Estimates, from a fitted model

# ML-estimated band gap [eV]; ML-estimated volume per atom [Å³]; ML-estimated melting point T_m [K]; ML-estimated thermal conductivity [W/mK]
EuZnSnS4 2.24 24.5 1300 1.32
AgGa0.97Al0.03S2 2.70 21.3 1200 1.14
TaAgS2O7 3.62 13.73 960 1.45
Pb2MoS5 1.97 24.5 1100 0.96
InP0.98Sb0.02 1.30 25.5 1300 28.3
BaNbAsS2 0.54 23.9 1700 1.03
Sr0.02Ba0.98AgP 1.08 25.8 1400 2.47
TlTaSe0.1S2.9 0.80 23.4 1200 0.78